A fitted model's guesses for real and hypothetical materials:

When the (011) facet of K₃MgTiBr₉ (P2₁2₁2₁) is calculated with ML-r2SCAN, the ionization energy is 6.6 eV.

When the (10-2) surface of NaTm(SO4)2 (P21/m) is calculated with ML-r2SCAN (remark: 4f levels left out), the ionization energy is 7.7 eV.

When the (010) surface of NiMoO4 (P2/c) is calculated with ML-r2SCAN, the ionization energy is 6.6 eV.

We ran ML-r2SCAN on the (01-1) surface of C18H10N4O4Zn (P-1) and found that its ionization energy is 6.0 eV.

We ran ML-r2SCAN+rVV10 on the (010) surface of Ti2VO5 (Pmn21) and found that its ionization energy is 4.2 eV.

We ran ML-r2SCAN on the (010) surface of Ag8InAl7O16 (P1) and found that its ionization energy is 5.7 eV.

When the (111) facet of La₂YCuS₅ (Fmm2) is calculated with ML-r2SCAN+rVV10, the ionization energy is 5.1 eV.

When the (021) surface of BeZnSb2Te5 (Cmcm) is calculated with ML-r2SCAN, the ionization energy is 5.0 eV.

When the (100) facet of perovskite CaHfS₃ is calculated with ML-r2SCAN+rVV10, the ionization energy is 6.5 eV.

When the (0001) facet of CoPtO₃ (R3̄) is calculated with ML-r2SCAN+U, the ionization energy is 5.4 eV.

We ran ML-r2SCAN+rVV10 on the (121) facet of Li₄SnS₄ (Pnma) and found that its ionization energy is 5.7 eV.

When the (001) facet of Ba₃Ti₄Nb₄O₂₁ (C2/c) is calculated with ML-r2SCAN, the ionization energy is 6.4 eV.

When the (111) facet of WMoSe₂S₂ (Pm) is calculated with ML-r2SCAN+rVV10, the ionization energy is 5.2 eV.

We ran ML-r2SCAN on the (100) facet of Ga₂SnTe₄ (P4/n) and found that its ionization energy is 5.2 eV.

When the (001) facet of YbBeHgSb₃O₈ (P2₁) is calculated with ML-r2SCAN+rVV10, the ionization energy is 5.8 eV.

When the (130) facet of BaMnO₂I (Cmcm) is calculated with ML-r2SCAN+U, the ionization energy is 5.0 eV.